Surrogate-model predictions

Calculations on the W_Ga-Zr_Ga complex in beta-Ga2O3 (space group C2/m) with ML-estimated HSE06 yield a stabilization energy of the pair in W_Ga(0) + Zr_Ga(+1) → W_Ga–Zr_Ga(+1) of 0.08 eV. With ML-HSE06, we obtain for the B_Zr-In_Zr pair in monoclinic ZrO2 a fixed-charge binding energy (q = +2) of 1.07 eV. With ML-predicted HSE06, we obtain for a nearest-neighbor pair of a Ni_i interstitial and a missing Hf atom in monoclinic HfO2 (space group P21/c) a stabilization energy of the pair in v_Hf(0) + Ni_i(+2) → v_Hf–Ni_i(+2) of 2.57 eV. Calculations on Ag at a site normally held by Si paired with Ga at a site normally held by Si at nearest-neighbour distance in Si-I with ML-HSE06 yield a binding energy (attraction positive) for Ag_Si(+1) + Ga_Si(-1) → Ag_Si–Ga_Si(0) of 1.16 eV. Calculations on Sb substituting for Al paired with a Ti atom occupying an Al site in θ-Al2O3 with ML-HSE06 yield a binding energy for Sb_Al(+2) + Ti_Al(+1) → Sb_Al–Ti_Al(+3) of -0.93 eV. With ML-predicted HSE06, we obtain for Zn on Al's site next to interstitial Li in wurtzite AlN a neutral complex dissociation energy of 5.6 eV. With ML-HSE06, we obtain for a nearest-neighbor pair of P on the N site and Hf on the Ga site in wurtzite GaN (space group P63mc) a fixed-charge binding energy for Hf_Ga(+1) + P_N(0) → Hf_Ga–P_N(+1) of -0.22 eV. With surrogate HSE06, we obtain for an As_Si substitution paired with Cu substituting for Si in α-quartz SiO2 a pair binding energy for a Fermi level at the valence band's top of 0.31 eV. Calculations on the 1NN complex of the Zn_Ge substitutional defect with one S atom in place of a host Ge atom in germanium with ML-HSE06 yield a stabilization energy of the pair in S_Ge(+2) + Zn_Ge(-2) → S_Ge–Zn_Ge(0) of 1.73 eV. Calculations on the As_O-Br_O complex in HfZrO4 (space group Pc) (an ordered alloy) with ML-HSE06 yield a Fermi-level-dependent binding energy at the host's own trapped hole's level of -1.28 eV. Calculations on an extra Be atom between lattice sites and one Zn atom in place of a host Mo atom side by side in bulk 2H-MoS2 with surrogate HSE06 yield a binding energy of the 0 complex of 2.38 eV. With ML-HSE06, we obtain for a nearest-neighbor pair of interstitial Na and La replacing a Ga atom in zinc-blende GaP a binding energy (Fermi level at mid-gap) of 0.17 eV.